Formula, Space group, Theory, Shear modulus [GPa]
monoclinic Cd7TlLi14Ge8Te14Se17, C2, ML-r2SCAN, 11.9
monoclinic MoMgYLiN4, Pc, ML-PBEsol, 38.9
cubic CrZn, Pm-3m, ML-r2SCAN, 51
tetragonal OAl6, P4_2/nmc, ML-LDA, 45.5
Nb3InBi, I4/mmm, ML-r2SCAN+rVV10, 39.1
monoclinic PtGa4Zn5Ca2Ba2, P2_1/m, ML-r2SCAN, 22.4
tetragonal Cu4InTe2, P4_2/mnm, ML-r2SCAN, 20.8
rhombohedral Pt16Ni5Cu4Fe15, R3m, ML-r2SCAN, 75